At the ML-r²SCAN+rVV10 shifted to the HSE06 gap level, orthorhombic Na2SeO2 (space group Cmc21) shows an optical birefringence at 589 nm of 0.4.
According to ML-r²SCAN+rVV10 shifted to the HSE06 gap, orthorhombic Hf2ZrSiGe2Te12 (space group Cmc21) has an optical birefringence at 589 nm of 0.7.
According to ML-r²SCAN shifted to the HSE06 gap, orthorhombic SrAgTbSe3 (space group Pnma) has an optical birefringence at 589 nm of 0.07.
At the ML-r²SCAN+rVV10 shifted to the HSE06 gap level, triclinic C9H16Al10O (space group P-1) shows an optical birefringence at 589 nm of 0.08.
At the ML-r²SCAN+U shifted to the HSE06 gap level, LaBiCl6 (space group P-6) shows an optical birefringence at 589 nm of 0.05.
At the ML-r²SCAN+rVV10 shifted to the HSE06 gap level, Sr2MgSe3 (space group C2/c) shows an optical birefringence at 589 nm of 0.03.
At the ML-r²SCAN shifted to the HSE06 gap level, orthorhombic ZnInAuS4 (space group Imma) shows an optical birefringence at 589 nm of 0.5.
According to ML-r²SCAN shifted to the HSE06 gap, orthorhombic LaPaNb2Al2O12 (space group Cmmm) has an optical birefringence at 589 nm of 0.09.
At the ML-r²SCAN+rVV10 shifted to the HSE06 gap level, monoclinic AsSc2GaS6 (space group C2/c) shows an optical birefringence at 589 nm of 0.25.
At the ML-r²SCAN shifted to the HSE06 gap level, monoclinic Cs2NaPuO4 (space group P2/m) shows an optical birefringence at 589 nm of 0.18.
At the ML-r²SCAN shifted to the HSE06 gap level, monoclinic CsPaMoWO9 (space group C2/m) shows an optical birefringence at 589 nm of 0.05.
At the ML-r²SCAN shifted to the HSE06 gap level, orthorhombic Sc4N2Se3 (space group Pnnm) shows an optical birefringence at 589 nm of 0.20.
At the ML-r²SCAN shifted to the HSE06 gap level, rhombohedral KCa12Sn4O18(SO4)2F (space group R-3m) shows an optical birefringence at 589 nm of 0.010.
According to ML-r²SCAN+rVV10 shifted to the HSE06 gap, trigonal NaBaYH6 (space group P-31c) has an optical birefringence at 589 nm of 0.03.
At the ML-r²SCAN shifted to the HSE06 gap level, trigonal CsYCr2O8 (space group P-3m1) shows an optical birefringence at 589 nm of 0.023.
According to ML-r²SCAN+rVV10 shifted to the HSE06 gap, triclinic PtC2N2H8Cl2 (space group P-1) has an optical birefringence at 589 nm of 0.18.
At the ML-r²SCAN+rVV10 shifted to the HSE06 gap level, C15H8OBr4 (space group P1) shows an optical birefringence at 589 nm of 0.5.
According to ML-r²SCAN shifted to the HSE06 gap, monoclinic Rb2BeO2 (space group P21/c) has an optical birefringence at 589 nm of 0.025.
According to ML-r²SCAN+U shifted to the HSE06 gap, CaNiSnO(PO4)2 (space group Pnma) has an optical birefringence at 589 nm of 0.03.
According to ML-r²SCAN+rVV10 shifted to the HSE06 gap, monoclinic Hg2MgTe3 (space group Cc) has an optical birefringence at 589 nm of 0.05.
According to ML-r²SCAN shifted to the HSE06 gap, orthorhombic Sc3WO7 (space group C2221) has an optical birefringence at 589 nm of 0.14.
At the ML-r²SCAN+rVV10 shifted to the HSE06 gap level, La3Sc9Pb3Se20S (space group C2/m) shows an optical birefringence at 589 nm of 0.11.
According to ML-r²SCAN+rVV10 shifted to the HSE06 gap, C5H12BrNO (space group P21/m) has an optical birefringence at 589 nm of 0.04.
According to ML-r²SCAN+rVV10 shifted to the HSE06 gap, trigonal K4Mg2OsTaO6F6 (space group P3m1) has an optical birefringence at 589 nm of 0.3.